Output of a DFT surrogate for known or invented materials (not simulated directly):

We ran ML-r2SCAN+rVV10 on Tl$_{3}$Ce$_{3}$PaS$_{8}$ (10$\bar{1}$4) (R$\bar{3}$m) (from the bulk band edges) and found that its VBM depth below vacuum is 3.78 eV.